Estimated by a model fitted to DFT

When C(La)–Cr(i) in A-La2O3 is calculated with ML-DFT-HSE06, the association energy (positive = bound) for neutral defects is 2.73 eV. We ran estimated DFT-HSE06 on Sb(Ga)–Sr(Ga) in alpha-GaN and found that its association energy (positive = bound) for Sb(Ga)^+2 + Sr(Ga)^0 → (Sb(Ga)-Sr(Ga))^+2 is 0.28 eV. When B(C)–Ni(i) in C in Fd-3m, cubic is calculated with ML-predicted DFT-HSE06 (remark: shallow levels aren't counted), the trap level Et − Ev (+1/0) is 0.24 eV. When W on Hf's site next to interstitial Li in monoclinic HfO2 in P21/c is calculated with surrogate DFT-HSE06 (remark: shallow levels aren't counted), the trap level Et − Ev (0/−2) is 5.14 eV. When Li(Ga)–O(i) in monoclinic Ga2O3 is calculated with ML-predicted DFT-HSE06 (remark: shallow levels aren't counted), the trap level Et − Ev (+2/+1) is 0.85 eV. When C on O's site next to interstitial Cr in alpha-Al2O3 in R-3c is calculated with ML-DFT-HSE06 (remark: shallow levels aren't counted), the trap level Et − Ev (+1/0) is 3.87 eV. We ran ML-predicted DFT-HSE06 on As(O)–Be(i) in indium gallium zinc oxide InGaZnO4 in P2/m, monoclinic (alloy in an ordered configuration) and found that its association energy (positive = bound) for As(O)^-1 + Be(i)^+2 → (As(O)-Be(i))^+1 is 1.25 eV. When Bi(Si)–N(C) in 4H-SiC is calculated with ML-DFT-HSE06, the association energy (positive = bound) for Fermi level at the valence band maximum is -0.47 eV. When Sn(Ge)–V(Ge) in zinc-blende SiGe in F-43m, cubic (alloy in an ordered configuration) is calculated with ML-DFT-HSE06, the association energy (positive = bound) for Sn(Ge)^0 + V(Ge)^-1 → (Sn(Ge)-V(Ge))^-1 is 0.44 eV. We ran estimated DFT-HSE06 on Ag on Ti's site next to Ca on Ti's site in anatase TiO2 in I41/amd (remark: shallow levels aren't counted) and found that its trap depth Ec − Et (−1/−3) is 2.16 eV. We ran ML-predicted DFT-HSE06 on Ca on Al's site next to interstitial N in wurtzite AlN in P63mc (remark: shallow levels aren't counted) and found that its trap level Et − Ev (+2/+1) is 1.05 eV. When As(Zn)–Cr(i) in cubic ZnSe is calculated with estimated DFT-HSE06 (remark: shallow levels aren't counted), the trap level Et − Ev (0/−1) is 2.02 eV.